Estimated by a model fitted to DFT

{"formula": "monoclinic ZrO₂", "case": "complex formed by an Ag atom occupying a Zr lattice site and a Sb atom occupying a Zr lattice site (Ag_Zr–Sb_Zr)", "xc": "estimated hybrid DFT (HSE06)", "remark": "shallow levels aren't counted", "ε(-1/-2) − Ev [eV]": 1.75}
{"formula": "AlN", "sg": "P6₃mc, No. 186", "case": "Lu interstitial migration, wurtzite, q=+1", "xc": "ML-predicted hybrid DFT (HSE06)", "migration barrier [eV]": 1.66}
{"formula": "zinc-blende GaSb", "sg": "F-43m", "case": "Zr on Ga's site next to interstitial H", "xc": "ML-hybrid DFT (HSE06)", "binding energy Eb (Zr_Ga⁺¹ + Hᵢ⁺¹ → (Zr_Ga–Hᵢ)⁺², positive = bound) [eV]": -0.07}
{"formula": "diamond-cubic Ge", "case": "complex formed by a substitutional Mg dopant and a substitutional Zn dopant (Mg_Ge–Zn_Ge)", "xc": "surrogate hybrid DFT (HSE06)", "binding energy Eb (Mg_Ge⁻² + Zn_Ge⁻² + 2 h⁺ → (Mg_Ge–Zn_Ge)⁻², positive = bound) [eV]": -0.26}
{"formula": "wurtzite GaN", "sg": "P63mc", "case": "Ag on Ga's site next to Hf on Ga's site", "xc": "surrogate hybrid DFT (HSE06)", "binding energy Eb (Ag_Ga⁻¹ + Hf_Ga⁺¹ → (Ag_Ga–Hf_Ga)⁰, positive = bound) [eV]": 0.66}
{"formula": "monoclinic HfO₂", "case": "complex formed by a Nb atom occupying a Hf lattice site and Cr in an interstitial position (Nb_Hf–Crᵢ)", "xc": "surrogate hybrid DFT (HSE06)", "binding energy Eb (Nb_Hf⁺¹ + Crᵢ⁺⁴ → (Nb_Hf–Crᵢ)⁺⁵, positive = bound) [eV]": -0.59}
{"formula": "2H-WSe₂", "case": "complex formed by an O atom occupying a Se lattice site and a Ti atom occupying a W lattice site (O_Se–Ti_W)", "xc": "estimated hybrid DFT (HSE06)", "remark": "shallow levels aren't counted", "ε(-1/-2) − Ev [eV]": 0.73}
{"formula": "ZnSe", "sg": "F-43m, No. 216", "case": "diffusion of Se-site F via Se vacancies, zinc-blende, q=+1", "xc": "ML-estimated DFT (r2SCAN)", "migration barrier [eV]": 2.2}
{"formula": "C", "sg": "Fd-3m, No. 227", "case": "complex formed by a substitutional As dopant and a substitutional vanadium dopant", "xc": "ML-hybrid DFT (HSE06)", "binding energy Eb (As_C⁺¹ + vanadium_C⁰ → (As_C–vanadium_C)⁺¹, positive = bound) [eV]": -0.33}
{"formula": "cubic Y2O3", "sg": "Ia-3", "case": "Hf on Y's site next to La on Y's site", "xc": "ML-estimated hybrid DFT (HSE06)", "binding energy Eb (Hf_Y⁰ + La_Y⁰ → (Hf_Y–La_Y)⁰, positive = bound) [eV]": 0.16}
{"formula": "4H-SiC", "sg": "P63mc", "case": "Ag on Si's site next to Mg on C's site", "xc": "estimated hybrid DFT (HSE06)", "remark": "shallow levels aren't counted", "ε(-1/-2) − Ev [eV]": 2.29}
{"formula": "Pt", "sg": "Fm-3m, No. 225", "case": "diffusion of Pt-site Zr via Pt vacancies, fcc", "xc": "ML-estimated DFT (r2SCAN)", "migration barrier [eV]": 1.62}
{"formula": "alpha-quartz SiO₂", "case": "complex formed by a Te atom occupying an O lattice site and Li in an interstitial position (Te_O–Liᵢ)", "xc": "ML-predicted hybrid DFT (HSE06)", "remark": "shallow levels aren't counted", "ε(+1/-1) − Ev [eV]": 6.05}
{"formula": "beta-Ga2O3", "sg": "C2/m", "case": "Mg on Ga's site next to Na on Ga's site", "xc": "ML-predicted hybrid DFT (HSE06)", "remark": "shallow levels aren't counted", "ε(0/-1) − Ev [eV]": 1.24}
{"formula": "diamond cubic Si", "case": "complex formed by C in an interstitial position and Fe in an interstitial position (Cᵢ–Feᵢ)", "xc": "ML-hybrid DFT (HSE06)", "remark": "shallow levels aren't counted", "ε(0/-1) − Ev [eV]": 1.04}
{"formula": "tungstenite (WS₂)", "sg": "P6₃/mmc, No. 194", "case": "complex formed by an Al atom occupying a W lattice site and a N atom occupying a S lattice site (Al_W–N_S)", "xc": "surrogate hybrid DFT (HSE06)", "binding energy Eb (EF at the CBM, positive = bound) [eV]": -1.31}